All values below are estimates from a machine-learned model of what the named method would give, not calculations or measurements. Some random noise has been added.

Method: ML-HSE06; property: pair stabilization energy (energy saved by combining two neutral defects into a neutral complex); structure: MgO (Fm-3m) with S occupying one O site sitting right next to one Sc atom in an interstitial position; value: about 1.02 eV.
As for interstitial H and Mn at an interstitial site side by side in tetragonal SrTiO3 (remark: all defects neutral), the pair binding energy with ML-HSE06 comes out at 0.7 eV.
Entry for interstitial S in the first coordination shell of Zn on the Zr sublattice in monoclinic ZrO2: ML-HSE06 pair stabilization energy (energy saved by combining two neutral defects into a neutral complex) = 3.2 eV.
In this work, the defect-defect binding energy for zircon, ZrSiO4 containing the C-on-Zr substitution and an extra Na atom between lattice sites as nearest neighbours (remark: all defects neutral) at the ML-HSE06 level is about 3.21 eV.
